These calculated values have been blurred a little, so none is exact

Calculations on diffusion of interstitial calcium in Y2O3 (yttrium oxide) in Ia-3, No. 206 (bixbyite, q = +2) with approximate r²SCAN yield a migration barrier in all three dimensions of 1.47 eV.